Neural-network predictions.

ML-r²SCAN+U+rVV10 run on HfINO3 in Pna21, No. 33 finished: predicted least direct gap = 2.94 eV